At the ML-r²SCAN+rVV10 level, the Td-MoTe₂/1L-MoSi₂N₄ contact shows an unrelaxed work of separation W_sep of 0.27 J m-2.